Machine-learning estimates, not calculations

| formula | space group | case | theory | result |
|---|---|---|---|---|
| 4H-SiC | P63mc | Be on Si's site next to Sn on C's site | ML-predicted hybrid DFT (HSE06) | Eb ((Be(Si)–Sn(C))^•• from Be(Si)^× + Sn(C)^••, isolated defects minus complex) 3.44 eV |
| HfO2 | Pca21 | K on Hf's site next to Si on Hf's site | ML-hybrid DFT (HSE06) | Eb (neutral defects, isolated defects minus complex) 1.1 eV |
| monoclinic HZO | Pc | O on the Hf site neighboring interstitial H (O(Hf)–H(i)), an ordered alloy | ML-hybrid DFT (HSE06) | Eb ((O(Hf)–H(i))′′′′ from O(Hf)′′′ + H(i)′, isolated defects minus complex) 1.56 eV |
| theta-aluminum oxide | C2/m | C replacing O neighboring Lu replacing Al (C(O)–Lu(Al)) | surrogate hybrid DFT (HSE06) | Eb (neutral defects, isolated defects minus complex) -0.07 eV |
| monoclinic ZrO2 | P21/c | Nb on Zr's site next to W on Zr's site | estimated hybrid DFT (HSE06) | Eb ((Nb(Zr)–W(Zr))′ from Nb(Zr)′ + W(Zr)^×, isolated defects minus complex) 0.1 eV |
| bixbyite indium(III) oxide | - | Lu replacing In neighboring interstitial Cr (Lu(In)–Cr(i)) | surrogate hybrid DFT (HSE06) | Eb (neutral defects, isolated defects minus complex) 0.08 eV |